Machine-learning estimates for possibly hypothetical materials (not calculations)

Calculations on orthorhombic TmBiTe3 (C222_1, no. 20) with ML-GW (G₀W₀@r²SCAN) (remark: 4f levels left out) yield an estimated bandgap energy of 1.42 eV.
Calculations on triclinic C14H10FNO6 (P-1, no. 2) with ML-hybrid DFT (HSE06) yield an estimated bandgap energy of 3.42 eV.
With ML-hybrid DFT (HSE06), we obtain for monoclinic Eu2Co(BO3)2 (C2/m, no. 12) an estimated bandgap energy of 0.74 eV.
Calculations on Ca3Sn2O7 (I23) with ML-GW (G₀W₀@r²SCAN) yield an estimated bandgap energy of 5.08 eV.